Estimated by a model fitted to DFT

Task: estimate the ML-r²SCAN+rVV10 result for the Na$_2$S(111)/LaOF(101) interface.
Answer: work of separation W$_{sep}$ 0.44 J/m2

Task: estimate the ML-r²SCAN+rVV10 result for Pm-3m Ni3Si(100) on Pbcn Mo2C(111).
Answer: work of separation W$_{sep}$ 4.72 J/m2

Task: estimate the ML-r²SCAN+rVV10 result for the TiRu(110)/PtSi(100) interface.
Answer: work of separation W$_{sep}$ 4.09 J/m2

Task: estimate the ML-r²SCAN+rVV10 result for P63/mmc Ru(0001) on C2/m SrBi2O4(100) (remark: this method failed a lab check: work of separation).
Answer: work of separation W$_{sep}$ 1.08 J/m2

Q: What does ML-r²SCAN+rVV10 give for the Pt$_3$Ge(101)/Pm(0001) interface?
A: The work of separation W$_{sep}$ is 3.93 J/m2.

Task: estimate the ML-r²SCAN+rVV10 result for the Ta$_2$AlC(0001)/Tb(10$\bar{1}$0) interface.
Answer: work of separation W$_{sep}$ 3.36 J/m2

Task: estimate the ML-r²SCAN+rVV10 result for the Hf$_5$Te$_4$(110)/IrO$_2$(100) interface.
Answer: work of separation W$_{sep}$ 2.55 J/m2

Task: estimate the ML-r²SCAN+rVV10 result for I4/mmm Pt2Si(101) on Pm-3m Ti3AlN(110).
Answer: work of separation W$_{sep}$ 4.47 J/m2

Q: What does ML-r²SCAN+rVV10 give for the Zr(10$\bar{1}$1)/Pd$_4$S(100) interface?
A: The work of separation W$_{sep}$ is 4.63 J/m2.

Task: estimate the ML-r²SCAN+rVV10 result for the LuPd(110)/NbP(001) interface.
Answer: work of separation W$_{sep}$ 3.47 J/m2

Q: What does ML-r²SCAN+rVV10 give for the Co$_2$Al$_9$(101)/TiH$_2$(101) interface?
A: The work of separation W$_{sep}$ is 2.35 J/m2.

Task: estimate the ML-r²SCAN+rVV10 result for the Y$_2$BiO$_2$(103)/MgPd(110) interface.
Answer: work of separation W$_{sep}$ 1.44 J/m2

Task: estimate the ML-r²SCAN+rVV10 result for the SrHg(110)/FeCo(110) interface.
Answer: work of separation W$_{sep}$ 2.35 J/m2

Q: What does ML-r²SCAN+rVV10 give for Im-3m Na(111) on P21/m TaSe3(10-1)?
A: The work of separation W$_{sep}$ is 1.12 J/m2.

Q: What does ML-r²SCAN+rVV10 give for P-43m Cu3TaSe4(100) on Pm-3m CsPbCl3(100)?
A: The work of separation W$_{sep}$ is 0.59 J/m2.

Q: What does ML-r²SCAN+rVV10 give for Cmcm TlI(010) on Pnma Ca2GeO4(010)?
A: The work of separation W$_{sep}$ is 0.61 J/m2.

Q: What does ML-r²SCAN+rVV10 give for Fd-3m LaPt2(100) on Pm-3m SrTiO3(100) (remark: this method failed a lab check: work of separation)?
A: The work of separation W$_{sep}$ is 2.88 J/m2.

Q: What does ML-r²SCAN+rVV10 give for the Tl(0001)/UO$_2$F$_2$(0001) interface (remark: this method failed a lab check: work of separation)?
A: The work of separation W$_{sep}$ is 0.45 J/m2.

Q: What does ML-r²SCAN+rVV10 give for the HfMo$_2$(100)/ZrS(001) interface?
A: The work of separation W$_{sep}$ is 2.72 J/m2.

Q: What does ML-r²SCAN+rVV10 give for the ScRh$_3$(110)/Ni$_2$B(101) interface?
A: The work of separation W$_{sep}$ is 4.43 J/m2.

Task: estimate the ML-r²SCAN+rVV10 result for La(001) on WO2(111) (tugarinovite structure) (remark: this method has passed no lab check, and failed one on pairs that react).
Answer: work of separation W$_{sep}$ 2.42 J/m2

Task: estimate the ML-r²SCAN+rVV10 result for I-42d CuBSe2(101) on Fm-3m CaF2(110).
Answer: work of separation W$_{sep}$ 0.47 J/m2

Task: estimate the ML-r²SCAN+rVV10 result for Pt(001) on a C-terminated WC(0001) substrate (remark: this method has passed no lab check, and failed one on pairs that react).
Answer: work of separation W$_{sep}$ 4.93 J/m2

Q: What does ML-r²SCAN+rVV10 give for I41/amd Mo2N(101) on I41/amd BaCu2O2(100) (remark: this method failed a lab check: work of separation)?
A: The work of separation W$_{sep}$ is 2.55 J/m2.

Q: What does ML-r²SCAN+rVV10 give for the NbRh$_3$(100)/TaO$_2$(110) interface?
A: The work of separation W$_{sep}$ is 2.64 J/m2.

Task: estimate the ML-r²SCAN+rVV10 result for the Pt$_2$Te$_3$(0001)/SrBiO$_3$(011) interface (remark: this method failed a lab check: work of separation).
Answer: work of separation W$_{sep}$ 0.31 J/m2

Task: estimate the ML-r²SCAN+rVV10 result for the cubic C(111)/PbSe(100) interface.
Answer: work of separation W$_{sep}$ 2.16 J/m2

Q: What does ML-r²SCAN+rVV10 give for the YNbO$_4$(22$\bar{1}$)/ε-GaSe(0001) interface?
A: The work of separation W$_{sep}$ is 0.3 J/m2.

Task: estimate the ML-r²SCAN+rVV10 result for Ta(110) on CaMoO4(112) (scheelite structure) (remark: this method failed a lab check: a work of adhesion's change between two substrates).
Answer: work of separation W$_{sep}$ 2.14 J/m2

Task: estimate the ML-r²SCAN+rVV10 result for Pm-3m NiAl(111) on Cmcm Y3Ge4(001).
Answer: work of separation W$_{sep}$ 2.71 J/m2

Q: What does ML-r²SCAN+rVV10 give for the Ba$_5$Nb$_4$O$_{15}$(0001)/Na$_2$Te(111) interface?
A: The work of separation W$_{sep}$ is 0.68 J/m2.

Q: What does ML-r²SCAN+rVV10 give for the Pb(111)/KBiS$_2$(11$\bar{2}$0) interface (remark: this method failed a lab check: work of separation)?
A: The work of separation W$_{sep}$ is 0.54 J/m2.